Estimates, from a fitted model

For each compound: ML-estimated elastic stiffness constant C11 [GPa]; ML-estimated linear thermal expansion coefficient [10⁻⁶/K]; ML-estimated T_m [kelvins]
LaMg$_{12}$Ru$_4$ | 112 14.7 1161
Au$_{0.2}$Mg$_{0.8}$ | 81 21.7 975
Ni$_2$PtF$_6$ | 144 11.6 1303
Rh$_{0.7}$Ni$_{0.3}$ | 366 9.9 1787
K$_2$SBr$_6$ | 22.7 38.7 768
Fe0.61Ag0.39 (space group Fm-3m) | 149 15.4 1287
Mg17Si12 | 118 13.9 1220
Ni0.3Ag0.7 | 168 16.6 1171
Li3Cu2Br7 | 29.4 29.5 617
NiRuPt | 376 9.6 1676
CuI2 | 28.0 23.0 649
KCl$_{0.29}$Br$_{0.71}$ | 36.7 38.7 979
Sm$_{0.95}$Pr$_{0.05}$ | 58 12.5 1287
Si$_{0.98}$Se$_{0.02}$O$_2$ (space group P4$_2$/mnm) | 480 4.7 1706
YSb$_3$F$_{12}$ | 50 23.0 673
Ti$_{0.37}$Ta$_{0.63}$ (space group P6/mmm) | 219 7.1 2195
BeO0.9S0.1 | 328 8.2 2020
Co$_{0.88}$Fe$_{0.12}$Sn | 213 13.4 1228
Mn$_{0.6}$Ni$_{0.4}$ | 151 14.2 1400
Co$_{1.35}$Fe$_{0.65}$ | 217 9.3 1718
Nb$_9$AsO$_{25}$ | 279 4.3 1660
Mg$_{0.99}$Mn$_{0.01}$O$_2$H$_2$ | 159 14.4 1013
Pd$_{0.99}$Ir$_{0.01}$ | 231 12.0 1797
La$_3$Zn$_4$ | 70 14.9 1021
Mn$_3$Al$_2$(GeO$_4$)$_3$ | 286 6.3 1764
TmCuV | 124 11.7 1217
F$_3$RbSr | 87 22.0 1373